Estimates from a network trained on simulations (not simulated directly):

ZrSc₃C₄ (#139)
functional: ML-r²SCAN
plasma frequency ωp: 5.20 eV

Zr₅Al₆Ga (#12)
functional: ML-r²SCAN
plasma frequency ωp: 3.56 eV

YNb7 (R-3m)
functional: ML-r²SCAN
plasma frequency ωp: 5.27 eV

Sr₁₅Al₄In₂Sn₃ (#8)
functional: ML-r²SCAN
plasma frequency ωp: 1.16 eV

Y₄MgAg₂Ru (#166)
functional: ML-r²SCAN
plasma frequency ωp: 3.57 eV

Ta₂RhPd₆ (#12)
functional: ML-r²SCAN
plasma frequency ωp: 3.37 eV

FeNiPd (#12)
functional: ML-r²SCAN
plasma frequency ωp: 5.90 eV

Ca₃Zn₁₀Pd₉Pt₂ (#115)
functional: ML-r²SCAN
plasma frequency ωp: 4.22 eV

ZnSb₄Te₇ (#164)
functional: ML-r2SCAN, from the Fermi surface
direction-averaged plasma frequency: 0.70 eV

Mg₂Cu₂Au₃ (#12)
functional: ML-r²SCAN
plasma frequency ωp: 7.12 eV

SRhPd4Si2 (R-3)
functional: ML-r²SCAN
plasma frequency ωp: 3.36 eV

VNiIr2 (Cm)
functional: ML-r²SCAN
plasma frequency ωp: 3.80 eV

LaSb₂ (#11)
functional: ML-r2SCAN+rVV10
plasma frequency ωp: 1.64 eV

Tb₄TaMnAl₂GaFe (#123)
functional: ML-r²SCAN
plasma frequency ωp: 2.58 eV

ordered Sr₀.₅Ca₀.₅Cu (#51)
functional: ML-r²SCAN
plasma frequency ωp: 4.11 eV

Sc4PdTe2Se (P2/m)
functional: ML-r2SCAN+rVV10
plasma frequency ωp: 2.61 eV

Ta₅Zn₅Fe₅Ge₂Ir₃ (#216)
functional: ML-r²SCAN
plasma frequency ωp: 1.42 eV

Ba₆CrRhAu₂ (#164)
functional: ML-r²SCAN
plasma frequency ωp: 1.87 eV

Ba2Ag3Al (Fmmm)
functional: ML-r²SCAN
plasma frequency ωp: 3.23 eV

Sr2CaReO6 (C2/m)
functional: ML-r²SCAN
plasma frequency ωp: 1.09 eV

CaInSnBi (#47)
functional: ML-r2SCAN+rVV10
plasma frequency ωp: 6.80 eV

N5CrPb3 (P63/mcm)
functional: ML-r²SCAN
plasma frequency ωp: 2.43 eV

V₂Zn₅Co₂NiRh₁₀ (#123)
functional: ML-r²SCAN
plasma frequency ωp: 3.01 eV

WVAl (#69)
functional: ML-r²SCAN
plasma frequency ωp: 3.11 eV